Machine-learning estimates for materials that may not exist

ML-r2SCAN+rVV10 run on a-Zr23.4La16.3O38.6N21.7 (remark: a learned potential made the glass) finished: formation energy per atom (E_form) = -2.93 eV atom⁻¹
ML-r2SCAN+rVV10 run on Pnma Pt3Ge2(100)/R-3m RbDyO2(0001) junction (remark: this method failed a lab check) finished: work of interfacial separation = 0.55 J m-2